A fitted model's guesses for real and hypothetical materials (not first-principles results)

According to ML-r2SCAN with HSE06's shift, amorphous La2O3–TiO2–Lu2O3 (37.3 mol% La2O3, 50.7 mol% TiO2, 11.9 mol% Lu2O3) (remark: a learned potential made the glass; this method failed a lab check) has an estimated Tauc gap of 4.60 eV. According to ML-r2SCAN with HSE06's shift, amorphous Si54Ti24Hf22 oxide (remark: a learned potential made the glass; this method failed a lab check) has an estimated Tauc gap of 4.58 eV.